Machine-learning estimates, not calculations

Crystal & Theory & Work of separation [J/m²] \\
\hline
orthorhombic Ni$_2$Ge(101) on orthorhombic Co$_2$Si(101) & surrogate r2SCAN+rVV10 & 5.22 \\
Im-3m Cs(111) on P6/mmm MgB2(10-11) & surrogate r2SCAN+rVV10 & 0.59 \\